TiAuZnPd (Pmmm, #47) by ML-r²SCAN → formation energy with SOC -0.48 eV atom⁻¹
Cd5Te4S (R3m) by ML-r²SCAN+rVV10 → formation energy with SOC -0.51 eV atom⁻¹
Ti2CrPd (Fm-3m) by ML-r²SCAN → formation energy with SOC -0.22 eV atom⁻¹
La₄CBiSe₂ (P2/m, #10) by ML-r²SCAN+rVV10 → formation energy with SOC -1.51 eV atom⁻¹
Mg₄MnCd₄Co₃Te₁₂ (P1̄, #2) by ML-r²SCAN+rVV10 → formation energy with SOC -0.48 eV atom⁻¹
ScNi2Mg2 (P4/nmm) by ML-r²SCAN → formation energy with SOC -0.18 eV atom⁻¹
AlRhMgPt (Pmmm, #47) by ML-r²SCAN → formation energy with SOC -0.94 eV atom⁻¹
ordered KLi₂As₀.₅P₀.₅ (Pmm2, #25) by ML-r²SCAN → formation energy with SOC -0.68 eV atom⁻¹
MoPd₂Ag (Cmcm, #63) by ML-r²SCAN → formation energy with SOC 0.00 eV atom⁻¹
La7Co2Si3 (Cmmm) by ML-r²SCAN → formation energy with SOC -0.41 eV atom⁻¹
SnMgHf₂ (P4mm, #99) by ML-r²SCAN → formation energy with SOC -0.17 eV atom⁻¹
Rb₂ZrSe₄ (I4/mmm, #139) by ML-r²SCAN+rVV10 → formation energy with SOC -1.36 eV atom⁻¹
Sb5Au2Ga2 (P-1) by ML-r²SCAN → formation energy with SOC -0.04 eV atom⁻¹
Na₂BaPa₂O₇ (I4/mmm, #139) by ML-r²SCAN → formation energy with SOC -3.31 eV atom⁻¹
Ta₄Mo₃Mn (P4/mmm, #123) by ML-r²SCAN → formation energy with SOC -0.14 eV atom⁻¹
La₂Cu₄AuV₃ (P2, #3) by ML-r²SCAN → formation energy with SOC -0.13 eV atom⁻¹
Cd2GaCr3Te8 (R-3m) by ML-r²SCAN+rVV10 → formation energy with SOC -0.42 eV atom⁻¹
Ba₉Zn₉Pd₅Au₆ (I4/mmm, #139) by ML-r²SCAN → formation energy with SOC -0.59 eV atom⁻¹
Zn₂Co₄Pd₉Ru₉ (P3m1, #156) by ML-r²SCAN → formation energy with SOC 0.02 eV atom⁻¹
Mn₂Zr₂Se₃O (R3̄m, #166) by ML-r²SCAN → formation energy with SOC -1.54 eV atom⁻¹
Hf₄PdPt (I422, #97) by ML-r²SCAN → formation energy with SOC -0.64 eV atom⁻¹
ordered Hf₀.₅Zr₀.₅Ga₂ (P2₁/m, #11) by ML-r²SCAN → formation energy with SOC -0.52 eV atom⁻¹
YSbS₃ (R3m, #160) by ML-r²SCAN+rVV10 → formation energy with SOC -1.27 eV atom⁻¹
HfZnPd₄Al₂ (P6̄m2, #187) by ML-r²SCAN → formation energy with SOC -0.76 eV atom⁻¹